According to ML-HSE06, a germanium monovacancy (V_Ge) in Na2Ge3Sb3 [C2/m, #12] (remark: further charges may be stable) has a (1+/0) donor level above the valence band of 0.07 eV.
At the ML-HSE06 level, aluminum incorporated on the tin sublattice (Al_Sn) in ZnSnO3 [R-3, #148] (remark: further charges may be stable) shows a (1+/0) donor level above the valence band of 0.45 eV.
At the ML-HSE06 level, gold on the nickel site (Au_Ni) in NiAu2ZrO4 [P-1, #2] (remark: further charges may be stable) shows a (1+/0) donor level above the valence band of 0.41 eV.
At the ML-DD-RSH-CAM level, Al on Be's site in Zn3BeSe4 [I-42m] (remark: further charges may be stable) shows a (1+/0) donor level above the valence band of 3.47 eV.
At the ML-DD-RSH-CAM level, an oxygen monovacancy (V_O) in RbNbO3 [P2/c, #13] (remark: further charges may be stable) shows a (1+/0) donor level above the valence band of 5.17 eV.
According to ML-r²SCAN with HSE06 band edges, a silicon monovacancy (V_Si) in Sr4Si3O10 [I4/mmm, #139] (remark: further charges may be stable) has a (1+/0) donor level above the valence band of 0.73 eV.
At the ML-HSE06 level, a potassium monovacancy (V_K) in KSrAs [P4/nmm, #129] (remark: further charges may be stable) shows a (1+/0) donor level above the valence band of 0.16 eV.
According to ML-DD-RSH-CAM, interstitial hydrogen (H_i) in YVO4 [Cmcm, #63] (remark: further charges may be stable) has a (1+/0) donor level above the valence band of 3.52 eV.
According to ML-DD-RSH-CAM, a cadmium self-interstitial (Cd_i) in Cd5Te4Se [P3m1, #156] (remark: further charges may be stable) has a (1+/0) donor level above the valence band of 1.44 eV.
At the ML-r²SCAN with HSE06 band edges level, nitrogen incorporated on the oxygen sublattice (N_O) in La3InO6 [Cmc2_1, #36] (remark: further charges may be stable) shows a (1+/0) donor level above the valence band of 1.85 eV.
At the ML-HSE06 level, fluorine incorporated on the oxygen sublattice (F_O) in Ba3Zr2O7 [I4/mmm, #139] (remark: further charges may be stable) shows a (1+/0) donor level above the valence band of 4.74 eV.
At the ML-r²SCAN with HSE06 band edges level, samarium replacing silver in Mg8Ag8AsP7 [Pbcm] (remark: further charges may be stable; 4f levels left out) shows a (1+/0) donor level above the valence band of 0.74 eV.